Estimated by a model fitted to DFT

formula	method	remark	ideal work of separation (W_sep) [J/m²]
Pm-3m PdCu3(110) on Pnma Ca2SiO4(010)	ML-predicted r2SCAN+rVV10	this method failed a lab check: work of separation	1.24
film of B2 PrHg (110) on orthorhombic LaAsTe (001)	ML-predicted r2SCAN+rVV10	this method failed a lab check: work of separation	1.24
Pa-3 PdSb2(100) on Fm-3m NbC(100)	ML-predicted r2SCAN+rVV10	-	1.14
film of tetragonal Nb4O5 (100) on orthorhombic Sc2Se3 (001)	ML-predicted r2SCAN+rVV10	this method failed a lab check: work of separation	1.68
film of cubic LaTe (100) on NaCl-type TmN (100)	ML-predicted r2SCAN+rVV10	this method failed a lab check: work of separation	1.24
film of face-centered cubic Pt (100) on hexagonal CaIn2P2 (0001)	ML-predicted r2SCAN+rVV10	this method failed a lab check: work of separation	3.27
film of orthorhombic Rb2S3 (010) on tetragonal SrWO4 (001)	ML-predicted r2SCAN+rVV10	-	0.48